Rough figures, taken from calculations and perturbed at random

alpha-quartz SiO2 in P3221, Ga on Si's site next to P on Si's site / approximate HSE / E_b (energy released on pairing) for Ga_Si (q = -1) + P_Si (q = +1) -> (Ga_Si-P_Si) (q = 0) 1.26 eV
BN in F-43m, O on N's site next to O on N's site / approximate HSE / E_b (energy released on pairing) for neutral defects 2.22 eV